Estimates, from a fitted model

# ML-estimated volume per atom [Å³]; ML-estimated highest zone-centre phonon frequency [cm⁻¹]; ML-estimated coefficient of linear thermal expansion [10⁻⁶ K⁻¹]; ML-estimated nanoindentation hardness [GPa]
Na2Gd2MgCr4H2O12: 10.37 1230 11.8 9.1
Fddd Zr0.2Ti0.8Si2: 14.52 430 11.1 9.7
W2Cu2FeLaO11: 12.13 889 7.4 6.9
KSrAl2H9: 13.08 1758 20.6 2.78
Cd10C2Cl11: 24.5 670 26.0 0.99
Pr(ZnGe)2: 19.43 237 16.5 3.29
Fe10Si3O14F4: 11.12 943 9.0 6.2
PtPdI6: 33.9 187 29.8 0.89
P21/c Pt3K2Se4I3: 29.4 240 26.7 1.05
BH10N2Br5O: 14.62 3074 34.1 0.69
Pb2Cr3SmO8: 12.28 686 9.1 7.5
FeNaS2O8: 12.43 1265 13.8 4.78
Pb3Na3Rb3C2F20: 15.04 829 28.2 1.05
P-62m FeGa9Mg3Si5: 17.07 345 16.9 4.84
NaLa3SiS7: 22.7 536 13.0 4.16
R-3c NiNaCs3Cl6: 30.3 292 32.5 0.99
P42/m Sr2B8Os0.01Ru6.99: 12.29 753 7.7 15.9
Au18Ni3La11: 22.9 164 14.5 2.98
TbGe6Co6: 13.77 336 11.0 9.1
P63/mmc Co2NaBa3O9: 14.44 762 17.0 5.3
Im-3 Ti4CaBa3O12: 12.46 739 10.1 7.6
Hg2FeAs2I13: 39.6 233 27.6 0.68
IrCuF6: 12.46 604 18.8 3.43
In5.3Fe0.7WO12: 12.03 805 9.1 7.2